All results below come from a machine-learned surrogate that estimates what the named method would give; none is a calculation or measurement. Some random noise has been added.

With exchange and correlation described by surrogate HSE06, the overall cluster binding energy (all species neutral, positive when more stable than the fully separated parts) for a monovacancy with three Sn and one N substituted in its first shell in diamond-cubic Ge (Fd-3m) is 3.40 eV.
In the surrogate HSE06 description of the Mo_Si–Fe_i pair in silicon (Si), the association energy (neutral pair from neutral constituents, positive = bound) is 1.90 eV.
Surrogate HSE06 puts the Eb (neutral defects, positive = bound) for the Mn–Hf complex (Mn_{Ge}–Hfᵢ) in α-Ge at 2.5 eV.
Density functional theory with surrogate HSE06 puts the binding energy (positive if they attract) (between neutral defects) for the Crᵢ-F_Ge associate in Ge (germanium) at 2.8 eV.
As for Sr_Ge–Ni_Ge in diamond-cubic Ge (Fd3̄m), the pair binding energy for neutral pair from neutral constituents (energy cost of separating the pair) with surrogate HSE06 comes out at 1.73 eV.
For the C<sub>i</sub>–C<sub>i</sub> complex in Ge, the binding energy (positive if they attract) (between neutral defects) at the surrogate HSE06 level of theory is about 2.8 eV.
For Pt on Si's site next to interstitial Pd in diamond cubic Si (Fd-3m), the E_b (isolated defects minus complex) for neutral pair from neutral constituents expected from surrogate HSE06 is 1.7 eV.
Modelling the Ag_{Si}–W_{i} pair in zinc blende Si0.5Ge0.5 (an ordered alloy) with surrogate HSE06, one finds that the binding energy (isolated defects minus complex) for neutral pair from neutral constituents is about 1.4 eV.
For the Pd_i defect bound to a vacancy whose nearest neighbours include three C in diamond cubic Si (Fd-3m) (remark: all defects neutral), surrogate HSE06 gives the interstitial trapping energy as about 3.01 eV.
With the surrogate HSE06 functional, the binding energy (positive if they attract) (between neutral defects) for the (La_Ge–Ag_Ge) defect complex in Ge works out to 1.9 eV.
The surrogate HSE06 functional places the binding energy E_b (> 0 is attractive) for neutral defects for Mo on Ge's site next to interstitial S in diamond-cubic Ge (Fd-3m) at about 1.7 eV.
Surrogate HSE06 pairing energy (isolated defects minus complex) for neutral pair from neutral constituents for W on Si's site next to interstitial Al in zinc-blende SiGe (F-43m, an ordered alloy): 4.0 eV.
